Compound & Symmetry & System & Functional & Remark & (+/0) donor level above the valence band [eV] \\
\hline
BaMoO3(SeO3) & P21/c & La_{Ba} defect & ML-r2SCAN with HSE06 band edges & further charges may be stable & 3.3 \\